Approximate values from a learned model for real and hypothetical materials (not calculations).

amorphous La74N26 at 2.661 g/cm³ by ML-r2SCAN+rVV10 (remark: a learned potential made the glass) => E-modulus 59 GPa
melt-quenched amorphous Hf₂₈.₈Ti₃.₇Al₁O₆₆.₅ by ML-r2SCAN+rVV10 (remark: a learned potential made the glass) => E-modulus 148 GPa
amorphous Hf42P36La22 oxide by ML-r2SCAN+rVV10 (remark: a learned potential made the glass) => E-modulus 82 GPa
melt-quenched amorphous B₃C₂ (2.471 g/cc) by ML-r2SCAN+rVV10 (remark: a learned potential made the glass) => E-modulus 345 GPa
amorphous Ag59W29Ca12 oxide by ML-r2SCAN+rVV10 (remark: a learned potential made the glass) => E-modulus 51.1 GPa
melt-quenched amorphous Te₁₁.₃Zr₈.₆Hf₈.₂La₆.₂O₆₅.₆ by ML-r2SCAN+rVV10 (remark: a learned potential made the glass) => E-modulus 79 GPa
melt-quenched amorphous Hf₂₃.₈Mg₅.₃Si₃.₉Al₂.₅O₆₄.₅ by ML-r2SCAN+rVV10 (remark: a learned potential made the glass) => E-modulus 139 GPa
a-WNiB (atomic ratio W:Ni:B = 55:15:30) by ML-r²SCAN (remark: a learned potential made the glass; the modulus is about 15% above a fully relaxed glass's) => E-modulus 268 GPa